- NaLi2AsO4 (Pnma), at 300 K: ML-r²SCAN isotopically pure lattice thermal conductivity 4.3 W/(m K)
- LiAc2TcO6 (P21/c), at a temperature of 300 K: ML-r²SCAN isotopically pure lattice thermal conductivity 2.25 W/(m K)
- Cu8Ag7As2P3S20 (P-1): ML-r2SCAN+rVV10 mean lattice thermal conductivity with one isotope of each element at 300 K by the Boltzmann equation in r2SCAN 0.47 W/(m K)
- K2Al3H8O8F13 (Pnma), at a temperature of 300 K: ML-r²SCAN isotopically pure lattice thermal conductivity 1.02 W/(m K)